Surrogate-model predictions for possibly hypothetical materials.

[ML-r²SCAN+rVV10, against HSE06's band edges] SbAsO3 in P21/c, Sn replacing Sb (Sn_Sb): min(ET − EV, EC − ET) for the deepest defect level = 1.89 eV
[ML-r²SCAN+rVV10, against HSE06's band edges] Cd3BeSe4 in P-43m, Cu on Cd's site: min(ET − EV, EC − ET) for the deepest defect level = 0.95 eV